Machine-learning estimates, not calculations

When P63/mmc Sr(10-11) on Fm-3m ScSe(100) is calculated with ML-estimated r2SCAN+rVV10, the work of separation (WoS) is 0.9 J/m2. When Fm-3m Rh2P(110) on R-3m Bi(0001) is calculated with ML-estimated r2SCAN+rVV10, the work of separation (WoS) is 1.3 J/m2. We ran ML-estimated r2SCAN+rVV10 on hexagonal SrAs(10$\bar{1}$0) with a tetragonal BaCu$_{2}$O$_{2}$(112) overlayer and found that its work of separation (WoS) is 1.7 J/m2. We ran ML-estimated r2SCAN+rVV10 on cubic NiO(100) with an orthorhombic Sr$_{2}$In$_{2}$O$_{5}$(100) overlayer and found that its work of separation (WoS) is 1.3 J/m2. When Pm-3m HoMg(110) on Ia-3 Dy2O3(110) is calculated with ML-estimated r2SCAN+rVV10 (remark: this method failed a lab check: work of separation), the work of separation (WoS) is 2 J/m2. When hexagonal AuSn(10$\bar{1}$0) with a hexagonal Nb$_{3}$S$_{4}$(10$\bar{1}$0) overlayer is calculated with ML-estimated r2SCAN+rVV10, the work of separation (WoS) is 1.4 J/m2. We ran ML-estimated r2SCAN+rVV10 on cubic TiRu(100) with an orthorhombic CuSe$_{2}$(001) overlayer and found that its work of separation (WoS) is 3.9 J/m2. When orthorhombic Cu$_{3}$Al(100) with a hexagonal V$_{2}$AlC(0001) overlayer is calculated with ML-estimated r2SCAN+rVV10, the work of separation (WoS) is 4.2 J/m2. We ran ML-estimated r2SCAN+rVV10 on tetragonal InGaP$_{2}$(112) [zincblende (110)] with a hexagonal Hf$_{5}$Si$_{3}$(10$\bar{1}$1) overlayer (remark: this method failed a lab check: work of separation) and found that its work of separation (WoS) is 2.4 J/m2. When cubic SmRh(110) with a cubic Cu$_{15}$Si$_{4}$(110) overlayer is calculated with ML-estimated r2SCAN+rVV10, the work of separation (WoS) is 2.9 J/m2. When Pm-3m SrHg(110) on Pm-3m SrTiO3(110) is calculated with ML-estimated r2SCAN+rVV10 (remark: this method failed a lab check: work of separation), the work of separation (WoS) is 1.6 J/m2. We ran ML-estimated r2SCAN+rVV10 on hexagonal NbGe$_{2}$(10$\bar{1}$0) with a cubic ZrRu(110) overlayer and found that its work of separation (WoS) is 3.3 J/m2.